Pd(001) in contact with MgF2(110); ML-r2SCAN+rVV10 with HSE06 band edges; electron barrier 3.41 eV
Si3Sr3Y2 (space group R-3m), Si diffusing interstitially, path: the easiest; ML-r2SCAN on a learned potential's paths; migration barrier 0.93 eV
BaMo4O16P2 (space group I-42m), Nb atom occupying a Mo lattice site; ML-r2SCAN with HSE06 band edges (remark: further charges may be stable); transition level above valence band (0/-1) 2.33 eV
R-3m Au6As(0001) covered by Fm-3m Cu(111); ML-r2SCAN+rVV10 (remark: this method failed a lab check); work of separation 2.63 J/m²